Estimated by a model fitted to DFT

| crystal | case | method | remark | thermodynamic 0/-1 level above the valence band [eV] |
|---|---|---|---|---|
| 4H-SiC | La substituting for Si next to B at a site normally held by C | estimated HSE06 | shallow levels aren't counted | 1.69 |